bilayer TaCoSe4 was studied in ML-r2SCAN+rVV10 (remark: this method failed a lab check), where its energy per unit area required to separate the layers equals 0.345 J/m^2. Within ML-r2SCAN+rVV10, a-ZnO-In2O3-SnO2-HfO2 (molar ratio 47.6:22:19.5:11) (remark: a learned potential made the glass) is found to have a gravimetric density of 6.76 g cm⁻³. Within ML-r2SCAN, tetragonal Zr12V14Pt2Pb3 (space group I4/m, tetragonal) is found to have a bulk elastic modulus of 113 GPa. Within ML-r2SCAN with HSE06's shift, a-Te81In13Ge6 (remark: a learned potential made the glass; this method failed a lab check) is found to have a predicted Tauc bandgap E_g of 0.63 eV. a (110)-oriented tetragonal Ca2MgN2 surface (space group I4/mmm, tetragonal) (from the bulk band edges) was studied in ML-HSE06, where its valence band maximum below the vacuum level equals 3.75 eV. monoclinic MgC6O8N2·2H2O (space group C2/c, monoclinic) was studied in ML-r2SCAN+rVV10, where its shear modulus equals 13.1 GPa. Within ML-r2SCAN, BaZn4Ni5Ge6 (space group P4/mmm) is found to have a predicted energy band gap of 0.00 eV. Within ML-r2SCAN, Ta2C on AlN(000-1) is found to have an interfacial energy per unit area (γ_int) of 1.78 J/m^2. monoclinic Er2Fe2Ge2C (space group C2/m, monoclinic) was studied in ML-r2SCAN, where its bulk elastic modulus equals 108 GPa. monoclinic ordered RbTe0.5Se1.5 (space group P21/c, monoclinic) was studied in ML-r2SCAN, where its bulk elastic modulus equals 10.3 GPa. Within ML-r2SCAN, tetragonal ordered Mn2Te0.75Se2.25 (space group P4/mbm, tetragonal) is found to have a predicted energy band gap of 0.00 eV. Within ML-r2SCAN, tetragonal GaSi3Bi24F19 (space group I4mm, tetragonal) is found to have a predicted energy band gap of 0.42 eV.